Predictions of a model fitted to DFT for materials that may not exist:

| crystal | space group | functional | ωLO,max [cm^-1] |
|---|---|---|---|
| tetragonal Al2Ga2O5F2 | P4_2/nnm | ML-r2SCAN | 897 |
| triclinic CeCuTeMoS3 | P-1 | ML-r2SCAN and r2SCAN+rVV10 | 382 |
| monoclinic HgVGe2O7 | C2 | ML-r2SCAN+U and HSE06 | 931 |
| LuInOSe | P4/nmm | ML-r2SCAN and HSE06 | 546 |
| orthorhombic boron monoxide (BO) | Imm2 | ML-r2SCAN | 1484 |
| triclinic SrBi6V4O20 | P-1 | ML-r2SCAN | 952 |
| Li2AgF3 | P-3m1 | ML-r2SCAN and r2SCAN+rVV10 | 543 |
| KNiPO4·H2O | Pmn21 | ML-r2SCAN+U and HSE06 | 3595 |
| AlWO4 | C2/m | ML-PBEsol+U | 889 |
| cubic nickel hexacyanoplatinate (NiPt(CN)6) | Fm-3m | ML-r2SCAN and HSE06 | 2223 |
| monoclinic AgCuAlF6 | C2 | ML-r2SCAN and HSE06 | 670 |
| Al16Sb19 | R3 | ML-r2SCAN+rVV10 and r2SCAN | 358 |